Machine-learning estimates, not calculations

With ML-estimated r²SCAN+rVV10, we obtain for the AlB2-type YSi$_2$ (10$\bar{1}$0)/CrB-type TaB (010) interface an interfacial work of separation of 4.05 J/m².
Calculations on the orthorhombic Y$_3$Ge$_5$ (001)/cubic SrS (100) interface with ML-estimated r²SCAN+rVV10 (remark: this method failed a lab check: work of separation) yield an interfacial work of separation of 0.69 J/m².